Machine-learning estimates, not calculations

* hexagonal NbN(101̄0) on a Rb₂PtS₂(001) substrate: ML-r2SCAN+rVV10 (remark: this method failed a lab check: work of separation) work of separation 0.59 J/m²
* Fe(110) on Ga-ended Ti2GaC(0001) (211 MAX structure): ML-r2SCAN+rVV10 (remark: this method has passed no lab check, and failed one on pairs that react) work of separation 3.97 J/m²